* CsLaZn2Cl8 (space group R-3): ML-r²SCAN+rVV10 F_vib(200 K) -6.5 meV/atom
* Sr4Sb2Te (space group P-1): ML-r²SCAN+rVV10 F_vib(200 K) -21.1 meV/atom